Output of a DFT surrogate (not first-principles results):

Sr₈RuIrPt₂ (P2/m, no. 10) by ML-r2SCAN => lowest plasma frequency ω_p 1.72 eV
Ca2ScIr2 (C2/c) by ML-r2SCAN => atomisation energy per atom 5.08 eV per atom
V₂Ru₃Rh₂ (R3m, no. 160) by ML-r2SCAN => vibrational free energy at 1000 K -348 meV atom⁻¹
La₃Ir₂Mg₄ (P2₁/m, no. 11) by ML-r2SCAN => spectral reflectance R(λ) at 633 nm 55.7 %
a-As₀.₃₄Se₀.₂₅S₀.₄₁ by ML-r2SCAN+rVV10 (remark: a learned potential made the glass) => mean coordination number (MCN) 2.3
Nb8Bi3SbO24 (P1) by ML-r2SCAN+U => stiffness coefficient c66 53.8 GPa
Pd3Zn2Al (P-3m1) by ML-r2SCAN => lowest plasmon energy 15.2 eV
Li(100) (Im3̄m)/CdSe(110) (F4̄3m) interface by ML-r2SCAN+rVV10 => minimum interfacial distance 2.42 Å